Surrogate-model predictions

P6/mmm LaCu2(10-10) on Im-3m K(111)
functional: ML-r²SCAN+rVV10
ideal work of separation (W_sep): 1.04 J m-2

rhombohedral Bi₂Se₃(0001) deposited on rhombohedral CdCN₂(011̄2)
functional: ML-r²SCAN+rVV10
ideal work of separation (W_sep): 0.37 J m-2

film of Ti(0001) on NiSi(210)
functional: ML-r²SCAN+rVV10
remark: this method has passed no lab check, and failed one on pairs that react
separation work: 4.38 J m-2

orthorhombic TlF(100) deposited on HfO₂(010) (Pbca)
functional: ML-r²SCAN+rVV10
ideal work of separation (W_sep): 0.56 J m-2

hexagonal Tc(0001) deposited on tetragonal TiSb₂(110)
functional: ML-r²SCAN+rVV10
ideal work of separation (W_sep): 3.01 J m-2

orthorhombic IrGe(011) deposited on fcc Pd(110)
functional: ML-r²SCAN+rVV10
ideal work of separation (W_sep): 3.21 J m-2

SiO₂(110) (I4̄2d) deposited on orthorhombic Ba₂ZnBi₂(010)
functional: ML-r²SCAN+rVV10
ideal work of separation (W_sep): 1.76 J m-2

tetragonal TaO₂(110) deposited on bcc W(100)
functional: ML-r²SCAN+rVV10
ideal work of separation (W_sep): 2.79 J m-2

cubic Sc₃InN(100) deposited on hexagonal LaGa₂(0001)
functional: ML-r²SCAN+rVV10
ideal work of separation (W_sep): 2.44 J m-2

CaCu5-type YCo₅(101̄0) deposited on tetragonal MoO₂(101)
functional: ML-r²SCAN+rVV10
ideal work of separation (W_sep): 2.5 J m-2

bcc V(100) deposited on fcc Pt(100)
functional: ML-r²SCAN+rVV10
ideal work of separation (W_sep): 5.71 J m-2

cubic PrB₆(111) deposited on trigonal Sc₂C(0001)
functional: ML-r²SCAN+rVV10
ideal work of separation (W_sep): 2.85 J m-2

C2/m TiO(201) on I4/mmm In(001)
functional: ML-r²SCAN+rVV10
ideal work of separation (W_sep): 1.63 J m-2

Pbca PdSe2(001) on F-43m ZnTe(110)
functional: ML-r²SCAN+rVV10
ideal work of separation (W_sep): 0.25 J m-2

hexagonal Ta₅N₆(0001) deposited on tetragonal FeNi(101)
functional: ML-r²SCAN+rVV10
ideal work of separation (W_sep): 3.06 J m-2

monoclinic SrNb₂O₆(010) deposited on rhombohedral RbIO₃(112̄0)
functional: ML-r²SCAN+rVV10
ideal work of separation (W_sep): 0.88 J m-2